ML-r2SCAN+rVV10 gives C₁₂H₁₈N₄O₆U (P1̄) a bulk modulus of 15.7 GPa.